Estimated by a model fitted to DFT

{"formula": "copper gallium diselenide (110) [I-42d]/strontium titanate (110) [Pm-3m] interface", "xc": "ML-estimated r2SCAN+rVV10", "work of separation [J/m²]": 1.01}
{"formula": "sodium selenide (111) [Fm-3m]/tin disulfide (0001) [P-3m1] interface", "xc": "ML-estimated r2SCAN+rVV10", "work of separation [J/m²]": 0.29}
{"formula": "TmAu(111) [Pm-3m]/trinickel boride (010) [Pnma] interface", "xc": "ML-estimated r2SCAN+rVV10", "work of separation [J/m²]": 3.78}
{"formula": "zirconium(10-11) [P63/mmc]/Ti2GaC(10-10) [P63/mmc] interface", "xc": "ML-estimated r2SCAN+rVV10", "work of separation [J/m²]": 2.93}
{"formula": "copper(110) [Fm-3m]/tin(100) [I41/amd] interface", "xc": "ML-estimated r2SCAN+rVV10", "work of separation [J/m²]": 2.25}
{"formula": "indium(110) [I4/mmm]/CaCd2P2(10-11) [P-3m1] interface", "xc": "ML-estimated r2SCAN+rVV10", "remark": "this method failed a lab check: work of separation", "work of separation [J/m²]": 0.76}
{"formula": "Fm-3m Ag(110) on P4132 Nb3Al2C(110)", "xc": "ML-estimated r2SCAN+rVV10", "work of separation [J/m²]": 2.8}
{"formula": "niobium diselenide (0001) [P63/mmc]/trititanium aluminide (0001) [P63/mmc] interface", "xc": "ML-estimated r2SCAN+rVV10", "work of separation [J/m²]": 2.74}
{"formula": "nickel(II) sulfide (02-21) [R3m]/tin(IV) fluoride (001) [I4/mmm] interface", "xc": "ML-estimated r2SCAN+rVV10", "remark": "this method failed a lab check: work of separation", "work of separation [J/m²]": 0.24}
{"formula": "lithium(110) [Im-3m]/CaTi2O4(001) [Cmcm] interface", "xc": "ML-estimated r2SCAN+rVV10", "work of separation [J/m²]": 1.29}
{"formula": "TiGa3(101) [I4/mmm]/zirconium monotelluride (11-20) [P-6m2] interface", "xc": "ML-estimated r2SCAN+rVV10", "work of separation [J/m²]": 1.97}
{"formula": "calcium(100) [Fm-3m]/SrSn(010) [Cmcm] interface", "xc": "ML-estimated r2SCAN+rVV10", "work of separation [J/m²]": 0.72}
{"formula": "Zr2Se(110) [Pnnm]/FeNi(100) [P4/mmm] interface", "xc": "ML-estimated r2SCAN+rVV10", "work of separation [J/m²]": 3.72}
{"formula": "C2/c V2Se9(110) on C2/m AlNbO4(001)", "xc": "ML-estimated r2SCAN+rVV10", "work of separation [J/m²]": 0.24}
{"formula": "NbGa3(001) [I4/mmm]/CZTS(100) [I-4] interface", "xc": "ML-estimated r2SCAN+rVV10", "remark": "this method failed a lab check: work of separation", "work of separation [J/m²]": 1.81}
{"formula": "Pm-3m ZrRu(110) on P63/m PrBr3(10-10)", "xc": "ML-estimated r2SCAN+rVV10", "remark": "this method failed a lab check: work of separation", "work of separation [J/m²]": 0.76}
{"formula": "I-4 Ni3P(101) on P4/mmm CuAu(101)", "xc": "ML-estimated r2SCAN+rVV10", "work of separation [J/m²]": 2.72}
{"formula": "Pmmn TaNi3(010) on F-43m SiC(110)", "xc": "ML-estimated r2SCAN+rVV10", "remark": "this method failed a lab check: work of separation", "work of separation [J/m²]": 4.2}
{"formula": "magnesium sulfide (100) [Fm-3m]/AgIn5Se8(001) [P-42m] interface", "xc": "ML-estimated r2SCAN+rVV10", "work of separation [J/m²]": 0.28}
{"formula": "P43212 Cu2S(101) on Pbca PdS2(001)", "xc": "ML-estimated r2SCAN+rVV10", "work of separation [J/m²]": 0.52}
{"formula": "ScPd3(110) [Pm-3m]/niobium triselenide (001) [P21/m] interface", "xc": "ML-estimated r2SCAN+rVV10", "work of separation [J/m²]": 1.77}
{"formula": "holmium monotelluride (100) [Fm-3m]/magnesium antimonide (10-11) [P-3m1] interface", "xc": "ML-estimated r2SCAN+rVV10", "remark": "this method failed a lab check: work of separation", "work of separation [J/m²]": 0.76}
{"formula": "Y3Ge4(001) [Cmcm]/copper tantalum selenide (110) [P-43m] interface", "xc": "ML-estimated r2SCAN+rVV10", "remark": "this method failed a lab check: work of separation", "work of separation [J/m²]": 1.07}
{"formula": "Cr5B3(001) [I4/mcm]/yttrium dihydride (110) [Fm-3m] interface", "xc": "ML-estimated r2SCAN+rVV10", "work of separation [J/m²]": 2.39}